Surrogate-model predictions

[ML-estimated r²SCAN+rVV10] F-43m LiAlSi(100) on F-43m GaAs(100): ideal work of separation = 3.4 J/m^2
[ML-estimated r²SCAN+rVV10] rhombohedral strontium nitride iodide (0001)/cubic cesium hexachloroplatinate (111) interface: ideal work of separation = 0.1 J/m^2
[ML-estimated r²SCAN+rVV10] trigonal lanthanum oxide (01-11)/chalcopyrite CaGeN2(110) interface: ideal work of separation = 1.4 J/m^2
[ML-estimated r²SCAN+rVV10] orthorhombic platinum tetrafluoride (110)/silica(110) [I-42d] interface: ideal work of separation = 1.7 J/m^2
[ML-estimated r²SCAN+rVV10] monoclinic Ni3Sn4(100)/tetragonal silver hexafluorotantalate (001) interface (remark: this method failed a lab check: work of separation): ideal work of separation = 1.2 J/m^2
[ML-estimated r²SCAN+rVV10] tetragonal niobium arsenide (001)/hexagonal zinc(0001) interface: ideal work of separation = 3.1 J/m^2
[ML-estimated r²SCAN+rVV10] β-TeO3(11-20)/tetragonal manganese dioxide (100) interface: ideal work of separation = 2.6 J/m^2
[ML-estimated r²SCAN+rVV10] tetragonal molybdenum disilicide (110)/rhombohedral nickel subsulfide (21-31) interface: ideal work of separation = 2 J/m^2
[ML-estimated r²SCAN+rVV10] trigonal platinum diselenide (0001)/tetragonal tungsten monoboride (001) interface: ideal work of separation = 1.2 J/m^2
[ML-estimated r²SCAN+rVV10] orthorhombic Ag2BaSnSe4(001)/trigonal lanthanum oxide (01-11) interface: ideal work of separation = 0.6 J/m^2
[ML-estimated r²SCAN+rVV10] rock-salt indium monotelluride (110)/tetragonal praseodymium oxytelluride (103) interface (remark: this method failed a lab check: work of separation): ideal work of separation = 0.7 J/m^2
[ML-estimated r²SCAN+rVV10] tetragonal Y2BiO2(101)/413 MAX phase AlTi4N3(0001) interface: ideal work of separation = 2.3 J/m^2